Compound	Symmetry	Method	Bandwidth of hyperbolic dispersion [eV]
Ni2Pd3Pt5	P4/mmm	ML-r2SCAN	0.000